Calculated results with some random noise added

Formula, Symmetry, Case, Method, Remark, Result
gallium(III) nitride, -, complex formed by a gallium-site vacancy and a calcium-on-gallium substitution, approximate HSE06, the host may rearrange around Ca_Ga–v_Ga(-1); Ca_Ga–v_Ga can rearrange into a lower defect, binding energy (positive if they attract) (Ca_Ga(-1) + v_Ga(0) → Ca_Ga–v_Ga(-1)) 1.17 eV
monoclinic ZrO2, P21/c, vacancy of Zr next to interstitial H, approximate HSE06, the host may rearrange around v_Zr–H_i(+1); the host may rearrange around v_Zr(0); v_Zr can rearrange into a lower defect, binding energy (positive if they attract) (v_Zr(0) + H_i(+1) → v_Zr–H_i(+1)) 0.91 eV
C, Fd-3m, As on C's site next to Be on C's site, approximate HSE06, -, binding energy (positive if they attract) (As_C(+1) + Be_C(-1) → As_C–Be_C(0)) 2.06 eV